Machine-learning estimates, not calculations

{"compound": "monoclinic Ni₅Ge₃(100) on an orthorhombic PtSi(100) substrate", "method": "estimated r²SCAN+rVV10", "work of separation (WoS) [J/m2]": 3.53}
{"compound": "cubic YPd₃(111) on a paraelectric BaAl₂O₄(0001) substrate", "method": "estimated r²SCAN+rVV10", "remark": "this method failed a lab check: work of separation", "work of separation (WoS) [J/m2]": 1.74}
{"compound": "cubic Ar(110) on a cubic RbCl(110) substrate", "method": "estimated r²SCAN+rVV10", "work of separation (WoS) [J/m2]": 0.08}
{"compound": "tetragonal SnO₂(100) on a rhombohedral RbLuSe₂(101̄4) substrate", "method": "estimated r²SCAN+rVV10", "work of separation (WoS) [J/m2]": 0.92}
{"compound": "β-YF3-type YF₃(010) covered by Ru(0001)", "method": "estimated r²SCAN+rVV10", "remark": "this method failed a lab check: a work of adhesion's change between two substrates", "interfacial cleavage energy [J/m2]": 0.43}
{"compound": "TaN-terminated TaN(0001) (ε-TaN type) covered by Fe(110)", "method": "estimated r²SCAN+rVV10", "remark": "this method has passed no lab check, and failed one on pairs that react", "interfacial cleavage energy [J/m2]": 3.14}
{"compound": "I4/mmm Ca4As2O(001) on F-43m GaSb(110)", "method": "estimated r²SCAN+rVV10", "work of separation (WoS) [J/m2]": 0.46}
{"compound": "cubic YMg(111) on a hexagonal Cd(0001) substrate", "method": "estimated r²SCAN+rVV10", "work of separation (WoS) [J/m2]": 1.89}
{"compound": "P4/mmm CuAu(101) on R-3m RbHoS2(10-14)", "method": "estimated r²SCAN+rVV10", "remark": "this method failed a lab check: work of separation", "work of separation (WoS) [J/m2]": 0.99}
{"compound": "Pm-3m Pd3Sn(111) on R-3 CaPtF6(11-20)", "method": "estimated r²SCAN+rVV10", "remark": "this method failed a lab check: work of separation", "work of separation (WoS) [J/m2]": 0.8}
{"compound": "P63/mcm Hf5Ge3(10-10) on Cmcm ZrSi2(021)", "method": "estimated r²SCAN+rVV10", "work of separation (WoS) [J/m2]": 3.26}
{"compound": "Chevrel-phase Mo₃Te₄(112̄0) on a tetragonal AgInS₂(110) substrate", "method": "estimated r²SCAN+rVV10", "remark": "this method failed a lab check: work of separation", "work of separation (WoS) [J/m2]": 0.47}
{"compound": "tetragonal HfSiS(001) on a hexagonal Pd₂Ge(112̄1) substrate", "method": "estimated r²SCAN+rVV10", "work of separation (WoS) [J/m2]": 0.86}
{"compound": "orthorhombic Pd₃B(001) on a hexagonal MoC(112̄0) substrate", "method": "estimated r²SCAN+rVV10", "work of separation (WoS) [J/m2]": 3.35}
{"compound": "C15 HfMo₂(100) on a cubic Ba₃SnO(100) substrate", "method": "estimated r²SCAN+rVV10", "work of separation (WoS) [J/m2]": 2.5}
{"compound": "hexagonal YCu₅(101̄0) on a tetragonal Fe₂B(101) substrate", "method": "estimated r²SCAN+rVV10", "work of separation (WoS) [J/m2]": 3.02}
{"compound": "cubic TmAu(110) on a trigonal La₂O₃(0001) substrate", "method": "estimated r²SCAN+rVV10", "remark": "this method failed a lab check: work of separation", "work of separation (WoS) [J/m2]": 1.56}
{"compound": "bcc Ra(100) on a cubic C(100) substrate", "method": "estimated r²SCAN+rVV10", "remark": "this method failed a lab check: work of separation", "work of separation (WoS) [J/m2]": 2.06}
{"compound": "β-Mo₂N(101) on a cubic LaMg(100) substrate", "method": "estimated r²SCAN+rVV10", "work of separation (WoS) [J/m2]": 3.33}
{"compound": "Cmce Bi2TeO6(110) on I-42d AgAlSe2(110)", "method": "estimated r²SCAN+rVV10", "work of separation (WoS) [J/m2]": 1.21}
{"compound": "tetragonal MgF₂(101) on a hexagonal PbI₂(0001) [4H polytype] substrate", "method": "estimated r²SCAN+rVV10", "work of separation (WoS) [J/m2]": 0.18}
{"compound": "bcc Na(100) on a tetragonal Y₂Ge₂O₇(001) substrate", "method": "estimated r²SCAN+rVV10", "remark": "this method failed a lab check: work of separation", "work of separation (WoS) [J/m2]": 0.77}
{"compound": "P63/mmc Pt2B(0001) on I-42m NiSi3P4(102)", "method": "estimated r²SCAN+rVV10", "remark": "this method failed a lab check: work of separation", "work of separation (WoS) [J/m2]": 2.88}
{"compound": "hexagonal Cr₂AlC(0001) on a rhombohedral Zr₃O(0001) substrate", "method": "estimated r²SCAN+rVV10", "work of separation (WoS) [J/m2]": 4.82}
{"compound": "Pnma AlO2H(100) on P4/nmm LaSF(001)", "method": "estimated r²SCAN+rVV10", "work of separation (WoS) [J/m2]": 0.34}
{"compound": "rutile IrO₂(100) on a tetragonal HgCdTe₂(001) [zincblende (100)] substrate", "method": "estimated r²SCAN+rVV10", "remark": "this method failed a lab check: work of separation", "work of separation (WoS) [J/m2]": 0.69}
{"compound": "Fd-3m LaPt2(100) on P4/nmm ZrS(001)", "method": "estimated r²SCAN+rVV10", "work of separation (WoS) [J/m2]": 1.38}
{"compound": "hexagonal CuAlO₂(101̄0) on a tetragonal CdSnP₂(110) substrate", "method": "estimated r²SCAN+rVV10", "work of separation (WoS) [J/m2]": 0.69}
{"compound": "M′-fergusonite-type YTaO₄(010) covered by Os(0001)", "method": "estimated r²SCAN+rVV10", "remark": "this method failed a lab check: a work of adhesion's change between two substrates", "interfacial cleavage energy [J/m2]": 0.88}
{"compound": "orthorhombic SrRuO₃(010) on an α-NdB₃O₆(101̄) substrate", "method": "estimated r²SCAN+rVV10", "remark": "this method failed a lab check: work of separation", "work of separation (WoS) [J/m2]": 1.32}
{"compound": "B-terminated rhombohedral MoB2-type MoB₂(0001) covered by Sb(0001)", "method": "estimated r²SCAN+rVV10", "remark": "this method has passed no lab check, and failed one on pairs that react", "interfacial cleavage energy [J/m2]": 0.82}
{"compound": "cubic ZrB₁₂(111) on a B₂₇-TiB(001) substrate", "method": "estimated r²SCAN+rVV10", "work of separation (WoS) [J/m2]": 5.03}